Properties predicted by machine learning for possibly hypothetical materials

| Compound | Symmetry | Functional | Remark | Estimated band gap Eg [eV] |
|---|---|---|---|---|
| LiWP2O7 | P2_1 | ML-HSE06 hybrid DFT | - | 3.66 |
| K12MnIr3F28 | P4bm | ML-HSE06 hybrid DFT | - | 1.85 |
| ZnWSiN4 | Cmcm | ML-HSE06 hybrid DFT | - | 1.15 |
| RbEr2Cu3S5 | Cmcm | ML-HSE06 hybrid DFT | 4f levels left out | 2.47 |
| RbNaMg2P2 | P-3m1 | ML-HSE06 hybrid DFT | - | 2.04 |
| Ga2MoO5 | P4/m | ML-HSE06 hybrid DFT | - | 1.48 |
| Na2CoGaGe4 | Cc | ML-HSE06 hybrid DFT | - | 0.65 |
| Pd5Te3 | P2 | ML-HSE06 hybrid DFT | - | 0.00 |
| SnH2S3F14 | P-1 | ML-G0W0 with spin-orbit coupling | - | 8.67 |
| Cu5Se3 | P42/mnm | ML-HSE06+D3 | - | 0.00 |
| BaMg2O3 | Immm | ML-HSE06 hybrid DFT | - | 4.71 |
| Na3Hg2H2Ru2F14 | P-1 | ML-HSE06 hybrid DFT | - | 1.95 |
| In3AsSe3 | Cm | ML-HSE06 hybrid DFT | - | 0.89 |
| TiTePd2ICl7 | Pmn2_1 | ML-HSE06 hybrid DFT | - | 1.58 |
| Dy3SbS2 | Immm | ML-HSE06 hybrid DFT | 4f levels left out | 0.00 |
| NbNiGe2Pt3 | P-1 | ML-HSE06 hybrid DFT | - | 0.00 |
| Ca9Sn3O | P-3m1 | ML-HSE06 hybrid DFT | - | 0.27 |
| K2BaSrF6 | P2_1/c | ML-HSE06 hybrid DFT | - | 8.27 |
| CaTa4O11 | C2/m | ML-DD-r²SCANH | - | 5.45 |
| TaNb2Ag9O12 | Cmme | ML-HSEsol | - | 2.00 |
| CdIn10GeS13Se5 | P1 | ML-HSE06 hybrid DFT | - | 2.06 |
| Al2InRe9Ni18 | Cm | ML-HSE06 hybrid DFT | - | 0.00 |
| Ag26S7O34 | C2 | ML-HSE06 hybrid DFT | - | 1.56 |
| BaCaBeO3 | C2/m | ML-HSE06 hybrid DFT | - | 4.82 |
| MnPS3 | C2/m | ML-HSE06 hybrid DFT | - | 3.02 |
| Ba4ZrTiGe2O12 | P3_221 | ML-HSE06 hybrid DFT | - | 4.42 |
| KSmP2S7 | P2 | ML-HSEsol | 4f levels left out | 3.27 |
| ZnGaCoO4 | Imma | ML-HSE06 hybrid DFT | - | 3.83 |
| C14H16N2S | P-1 | ML-evGW0 | - | 5.18 |
| SrHgZn2O4 | I-42m | ML-HSE06 hybrid DFT | - | 1.65 |
| MnScF3 | Pm-3m | ML-HSE06 hybrid DFT | - | 0.13 |
| Ba2MgBiAs | Cmc2_1 | ML-HSE06 hybrid DFT | - | 1.13 |